Compound & Symmetry & Case & Method & Remark & Result \\
\hline
La$_5$Pd$_2$In$_4$ & Pbam, no. 55 & - & ML-r2SCAN & - & bulk modulus 57 GPa \\
Cd$_2$Si$_2$AsP$_3$ & C2, no. 5 & vanadium replacing Cd & ML-HSE06 & further charges may be stable & transition level above valence band (0/-1) 2.0 eV \\
Sr$_2$Mg$_{16}$Ag & R3m, no. 160 & - & ML-r2SCAN & - & formation energy 0.0 eV per atom \\
CuAlZrS4 & P4122 & - & ML-r²SCAN and r²SCAN+rVV10 & - & static dielectric constant 20 \\
CaAgAl$_2$ & Cmcm, no. 63 & (111) surface & ML-r2SCAN & - & work function 3.6 eV \\
C$_{20}$H$_{22}$N$_2$Se$_{10}$ & P$\bar{1}$, no. 2 & - & ML-r²SCAN+rVV10 & - & hole mass 3 m_e \\
CuP$_2$ & P2$_1$/c, no. 14 & (001) surface, from the bulk band edges & ML-r2SCAN & - & ionization potential 5.0 eV \\
Pt3Zn7 & P42/mnm & (212) surface & ML-r2SCAN & - & work function 4.5 eV \\
Be5CO5 & Cm & - & ML-r²SCAN+U and HSE06 & - & static dielectric constant 7 \\
Ag$_2$ZnIn & P4mm, no. 99 & (102) surface & ML-RPBE & - & adsorption energy of CH3 by RPBE 1.2 eV \\
CuReCo & Cmcm, no. 63 & - & ML-r²SCAN, quasi-harmonic to first order & - & mean linear thermal expansion at 300 K by r2SCAN 9 10⁻⁶/K \\
Ti$_3$W & Fm$\bar{3}$m, no. 225 & Ti_W + W_Ti antisite pair, charge: 0 & ML-r2SCAN & - & energy to exchange two nearby atoms -0.2 eV \\
amorphous In61Ga32Mo7 oxide & - & - & ML-r²SCAN+rVV10 & a learned potential made the glass & density 6.4 g/cm³ \\
LaTiNbO$_6$ & P$\bar{3}$1c, no. 163 & - & ML-r2SCAN & - & static dielectric constant 41 \\
Ti$_2$Ni & I4/mmm, no. 139 & (001) surface & ML-r2SCAN & - & adsorption energy of CH3 by r2SCAN -0.2 eV \\
Hf$_2$FeCuNi$_2$MoPt & Pmmm, no. 47 & - & ML-r2SCAN & - & estimated band gap 0.0 eV \\